At the ML-DFT-r2SCAN level, the (101) surface of Zr2GePbC (C2/m) shows a surface formation energy of 1.1 J m⁻².